| Compound | Theory | Barrier height for electrons going from Sr₂Si to SrMnO₃ [eV] |
|---|---|---|
| Pm3̄m SrMnO₃(110)/Pnma Sr₂Si(001) junction | ML-r2SCAN+rVV10 with HSE06 band edges | -0.54 |